The numbers that follow are not calculations or measurements: all are machine-learned estimates of what the specified method would give. Some random noise has been added.

What does ML-r2SCAN give for the dopant segregation energy of a substitutional tellurium atom at the interface that Si(100) forms with a-TiO2 (remark: an idealized interface; a learned potential made the glass)? -1.1 eV.
Within the ML-r2SCAN approximation, the interface segregation energy for an extra sulfur atom between lattice sites in the interfacial region of Er (hcp)/Si(100) (remark: an idealized interface) takes the value -6.9 eV.
Method: ML-r2SCAN; property: segregation energy (minimum dopant energy over interface sites minus its energy within the semiconductor); structure: an interface between YAu (relaxed from COD 1510318) and Si(110) containing the Se_Si substitutional defect (remark: an idealized interface); value: -2.65 eV.
For an interstitial platinum atom at the interface between YRh and Si(100) (remark: an idealized interface), the interfacial segregation energy (energy at the preferred interface site, taking the semiconductor interior as zero) at the ML-r2SCAN level of theory is about -2.4 eV.
We report the ML-r2SCAN solute segregation energy (energy with the dopant at its preferred interface site less that with it in the semiconductor) for Ga on Si(100) with boron occupying one Si site at the interface (remark: an idealized interface) as -0.4 eV.
Note that the ML-r2SCAN energy of segregation (dopant at the optimal interface site minus dopant in the semiconductor) for interstitial hydrogen at an interface site in the Cd/Si(111) stack (remark: an idealized interface) is about -0.8 eV.
